Machine-learning estimates, not calculations

ML-predicted r2SCAN run on zinc-blende ZnTe, Te-site S with an adjacent Te vacancy in charge state +2 finished: kinetic barrier to long-range diffusion = 1.47 eV
ML-HSE06 run on Hf0.5Zr0.5O2 in hafnia's polar orthorhombic form, with Hf and Zr in alternate (001) planes, complex of a F_i interstitial and an O_i interstitial (remark: shallow levels aren't counted) finished: location of ε(+2/+1) above the valence band edge = 0.71 eV
ML-HSE06 run on monoclinic HfO2, one Te atom in place of a host O atom directly beside interstitial F (remark: shallow levels aren't counted) finished: (+1/-1) level measured from the valence band maximum = 2.58 eV
ML-predicted HSE06 run on β-Si3N4, C_Si-Li_Si pair finished: binding energy of the pair in charge state 0 = 1.78 eV
ML-estimated HSE06 run on wurtzite GaN (P63mc), Re on Ga's site next to a vacancy of Ga (remark: shallow levels aren't counted) finished: ε(+3/+2) above the valence band maximum = 0.18 eV
surrogate HSE06 run on zinc-blende SiGe, C_Si substitution next to a Ni_i interstitial, an ordered alloy finished: fixed-charge binding energy (q = +1) = 0.14 eV
ML-predicted HSE06 run on bromellite (BeO), I on O's site next to O on Be's site (remark: shallow levels aren't counted) finished: position of the +3/+2 level above the VBM = 0.71 eV
ML-predicted r2SCAN run on La2O3 (P-3m1), Se migration by the interstitial mechanism, hexagonal, charge +6 finished: rate-limiting migration barrier = 2.26 eV
ML-HSE06 run on wurtzite AlN, O atom occupying a N site paired with a Na_i interstitial finished: binding energy (positive if they attract) (between neutral defects) = 2.01 eV
estimated HSE06 run on diamond, 1NN complex of the V_C defect with the Ge-on-C substitution (remark: shallow levels aren't counted) finished: transition level above valence band (-1/-2) = 3.04 eV
surrogate HSE06 run on bulk 2H-MoS2, P at a S site paired with a Te_S substitution (remark: shallow levels aren't counted) finished: 0/-1 ionization level above the VBM = 0.17 eV
ML-estimated HSE06 run on Si2N2O (Cmc21), Cl_O-Co_i complex (remark: shallow levels aren't counted) finished: thermodynamic charge transition level (-1/-2) from the valence band = 5.83 eV
ML-estimated HSE06 run on zinc-blende InP, Sn_In-Li_i pair finished: binding energy (positive if they attract) (Sn_In(+1) + Li_i(+1) + 2 e⁻ → Sn_In–Li_i(0)) = -0.3 eV
surrogate HSE06 run on bulk 2H-WSe2, nearest-neighbor pair of a Fe_i interstitial and an extra, interstitial Co atom finished: fixed-charge binding energy (q = +2) = -0.32 eV
surrogate HSE06 run on 4H-SiC, complex of P on the C sublattice and one Pt atom in place of a host Si atom at nearest-neighbour separation finished: binding energy for E_F pinned at the valence band's top = 0.13 eV
ML-HSE06 run on diamond cubic Si, C_Si substitution next to Pd replacing a Si atom finished: pair binding energy for a Fermi level at the valence band's top = 0.21 eV
ML-predicted HSE06 run on ZnO, interstitial C atom with charge 0, wurtzite finished: migration barrier = 1.69 eV
ML-predicted HSE06 run on rhombohedral LaAlO3 (R-3c), Hf_Al-Zn_Al complex finished: binding energy at E_F = the conduction band's bottom = 0.27 eV
surrogate r2SCAN run on orthorhombic NiSi, Al_Si-V_Si pair finished: migration barrier = 1.61 eV
surrogate r2SCAN run on Y2O3 (Ia-3), -1 state of diffusing B interstitials, bixbyite finished: migration barrier = 1.85 eV
ML-HSE06 run on beta-Ga2O3 (C2/m), Re substituting for Ga immediately neighbouring an interstitial Be atom (remark: shallow levels aren't counted) finished: transition level above valence band (+5/+4) = 1.08 eV
ML-HSE06 run on germanium, first-neighbour pair formed by an extra Mn atom between lattice sites and a single Ga atom replacing Ge (remark: shallow levels aren't counted) finished: ε(+1/0) measured down from the conduction band edge = 0.2 eV
ML-r2SCAN run on tetragonal ZrO2, +2 state of interstitial Mn finished: energy barrier for diffusion (excluding formation) = 2.03 eV
ML-HSE06 run on zinc-blende ZnS (F-43m), single S vacancy and a single Mn interstitial on neighbouring sites (remark: shallow levels aren't counted) finished: +1/0 level below the conduction band minimum = 1.07 eV